Estimates for ideal, clean interfaces

With estimated r2SCAN+rVV10, we obtain for I4/mmm SrGa4(112) on P6/mmm ZrB2(10-11) an interfacial work of separation of 2.08 J/m2.
Calculations on the LaZn5(0001) (P6/mmm)/ZrRu(111) (Pm-3m) interface with estimated r2SCAN+rVV10 yield an interfacial work of separation of 3.73 J/m2.